Estimates for ideal, clean interfaces

Crystal & Method & Remark & Work of separation [J m-2] \\
\hline
ZrB$_{12}$(110)/Ca$_{2}$Ta$_{2}$O$_{7}$(110) & estimated r2SCAN+rVV10 & this method failed a lab check: work of separation & 1.49 \\
Fm-3m Al(100) on R-3m Ba3As2O8(01-15) & estimated r2SCAN+rVV10 & this method failed a lab check: work of separation & 0.81 \\
P213 PtAl(100) on P6/mmm HfB2(10-11) & estimated r2SCAN+rVV10 & - & 3.02 \\
RuAl(110)/rock salt-structured TaN(001) & estimated r2SCAN+rVV10 & this method has passed no lab check, and failed one on pairs that react & 3.61 \\
Ta$_{2}$C(01$\bar{1}$1)/TaN(11$\bar{2}$0) (P$\bar{6}$2m) & estimated r2SCAN+rVV10 & - & 3.78 \\
CoSi$_{2}$(110)/TiAl$_{3}$(112) & estimated r2SCAN+rVV10 & - & 3.29 \\
Y(0001)/GaN(10$\bar{1}$0) & estimated r2SCAN+rVV10 & this method failed its lab check & 2.92 \\
LaSn$_{3}$(111)/CaAgP(0001) & estimated r2SCAN+rVV10 & this method failed a lab check: work of separation & 0.85 \\